PdCu3In2 (space group P3_1) / ML-r2SCAN / max. plasma freq.: 5.81 eV
MgNi12In3 (space group P-4m2) / ML-r2SCAN / max. plasma freq.: 3.95 eV
MnNi14Cu (space group P4/mmm) / ML-r2SCAN / max. plasma freq.: 5.70 eV
SrScIn3Co (space group P2/m) / ML-r2SCAN / max. plasma freq.: 3.21 eV
Hf5Mg3Nb3Si5Ru2 (space group Amm2) / ML-r2SCAN / max. plasma freq.: 2.68 eV
La6NiTi2 (space group P-62m) / ML-r2SCAN / max. plasma freq.: 2.53 eV
Y4Bi2AsO (space group P2/m) / ML-r2SCAN+rVV10 / max. plasma freq.: 3.24 eV
Li2Pd3 (space group P6_3/mmc) / ML-r2SCAN / max. plasma freq.: 4.95 eV
In3ZnO (space group Cmcm) / ML-r2SCAN / max. plasma freq.: 6.37 eV
Y2Sc2Ge3SbPt10 (space group P4/mmm) / ML-r2SCAN / max. plasma freq.: 3.79 eV
Hf9CrMo2Pt6 (space group Imm2) / ML-r2SCAN / max. plasma freq.: 3.31 eV
Re3Au3Zn (space group P63/m) / ML-r2SCAN / max. plasma freq.: 4.36 eV
ordered SrCd0.5Zn1.5 (space group Cm) / ML-r2SCAN / max. plasma freq.: 4.09 eV
Ba2RhIr3Sn4 (space group P3m1) / ML-r2SCAN / max. plasma freq.: 4.25 eV
SrPd6Cu6 (space group Immm) / ML-r2SCAN / max. plasma freq.: 4.73 eV
Zn5Ga (space group C2/m) / ML-r2SCAN / max. plasma freq.: 9.95 eV
Sr3Ge2 (space group P2_1/m) / ML-r2SCAN / max. plasma freq.: 1.56 eV
Ti5Ir3 (space group P4/mmm) / ML-r2SCAN / max. plasma freq.: 4.00 eV
LaPt2In (space group Pmmn) / ML-r2SCAN / max. plasma freq.: 5.04 eV
ordered Mg0.8Zn0.2 (space group I4/m) / ML-r2SCAN / max. plasma freq.: 7.88 eV
Y2Ir4Ge3Zn (space group P-4m2) / ML-r2SCAN / max. plasma freq.: 4.27 eV
HfY2AuS (space group P4/mmm) / ML-r2SCAN / max. plasma freq.: 3.63 eV
La8IrPd2 (space group C2/m) / ML-r2SCAN / max. plasma freq.: 2.42 eV
ZrVSb (space group Imm2) / ML-r2SCAN / max. plasma freq.: 2.42 eV
La3AlSi12Ni2Ir3 (space group I4mm) / ML-r2SCAN / max. plasma freq.: 3.36 eV
La2Hf2Al6Pd6Pt (space group R3m) / ML-r2SCAN / max. plasma freq.: 3.88 eV
MgGa2Ni10Sn3B4 (space group P4/mbm) / ML-r2SCAN / max. plasma freq.: 4.28 eV
Y2Cd6Ru3O9 (space group P6mm) / ML-r2SCAN / max. plasma freq.: 1.44 eV
URuGa5 (space group P-6) / ML-r2SCAN / max. plasma freq.: 2.33 eV
Sr2MgAg4Sc3 (space group P-31m) / ML-r2SCAN / max. plasma freq.: 2.95 eV
Ca6Zn2Ga (space group Immm) / ML-r2SCAN / max. plasma freq.: 2.57 eV
Zn7In6 (space group R-3m) / ML-r2SCAN / max. plasma freq.: 7.65 eV